# Estimates from a network trained on simulations for known or invented materials

With ML-DFT (r2SCAN), we obtain for Y3Ga9Ti2 (Immm) a D(EF) of 0.32 per eV per atom.
Calculations on AgPd2Se4 (P2/m) with ML-r²SCAN+rVV10 yield a D(EF) of 0.31 per eV per atom.